Q: What does ML-r2SCAN give for tetragonal Al2MoNb (I4/mmm)?
A: The resistivity at 300 K is 17 μΩ cm.

Task: estimate the ML-r2SCAN result for orthorhombic CaMg2Ni (Cmcm).
Answer: resistivity at 300 K 15 μΩ cm

Q: What does ML-r2SCAN give for hexagonal B4WZr (P6/mmm)?
A: The resistivity at 300 K is 11 μΩ cm.

Task: estimate the ML-PBEsol result for Sc2Al4GaSi7 (P-3m1).
Answer: resistivity at 300 K 20 μΩ cm

Q: What does ML-PBEsol give for orthorhombic C3Nb2Zr (Immm)?
A: The resistivity at 300 K is 19 μΩ cm.

Task: estimate the ML-PBEsol result for rhombohedral C3Hf8N15O2V12 (R3m).
Answer: resistivity at 300 K 54 μΩ cm

Q: What does ML-r2SCAN give for tetragonal Ga3PdSc4 (P4/mmm)?
A: The resistivity at 300 K is 35 μΩ cm.

Q: What does ML-r2SCAN give for YSi2Bi2PdSe9 (P3m1)?
A: The resistivity at 300 K is 151 μΩ cm.

Task: estimate the ML-r2SCAN result for tetragonal InLa2Pd2 (P4/mbm).
Answer: resistivity at 300 K 60 μΩ cm

Task: estimate the ML-PBEsol result for orthorhombic Mg2MnRh (Ibca).
Answer: resistivity at 300 K 20 μΩ cm

Task: estimate the ML-r2SCAN result for tetragonal Al2CuNb (P4/mmm).
Answer: resistivity at 300 K 8 μΩ cm

Q: What does ML-r2SCAN give for tetragonal Al4CoGe2Y2 (I4/mmm)?
A: The resistivity at 300 K is 25 μΩ cm.

Task: estimate the ML-PBEsol with spin–orbit coupling result for trigonal MoP21Pt9Ti3 (P3m1).
Answer: resistivity at 300 K 75 μΩ cm

Q: What does ML-PBEsol give for tetragonal BaCoSi (P4/nmm)?
A: The resistivity at 300 K is 29 μΩ cm.

Task: estimate the ML-r2SCAN result for Tb2PtCu (P21/m).
Answer: resistivity at 300 K 26 μΩ cm

Task: estimate the ML-r2SCAN result for hexagonal Au5La (P6/mmm).
Answer: resistivity at 300 K 31 μΩ cm

Task: estimate the ML-r2SCAN result for ThNb2Sb4P2 (P2/m).
Answer: resistivity at 300 K 66 μΩ cm

Task: estimate the ML-r2SCAN result for orthorhombic CGe2Ta2V2 (Pnma).
Answer: resistivity at 300 K 53 μΩ cm

Q: What does ML-PBEsol with spin–orbit coupling give for tetragonal AlSbTi4 (P4/nmm)?
A: The resistivity at 300 K is 69 μΩ cm.

Q: What does ML-r2SCAN give for tetragonal AlC4Dy3In3Zr9 (P4/n)?
A: The resistivity at 300 K is 71 μΩ cm.

Task: estimate the ML-r2SCAN result for Hf2TiAlB4 (P-6m2).
Answer: resistivity at 300 K 15 μΩ cm

Task: estimate the ML-r2SCAN result for orthorhombic Co3Zn4 (Imm2).
Answer: resistivity at 300 K 12 μΩ cm

Q: What does ML-r2SCAN give for rhombohedral Au3Li3Sn2 (R3m)?
A: The resistivity at 300 K is 21 μΩ cm.

Q: What does ML-PBEsol with spin–orbit coupling give for tetragonal Ge3IrSr (I4mm)?
A: The resistivity at 300 K is 29 μΩ cm.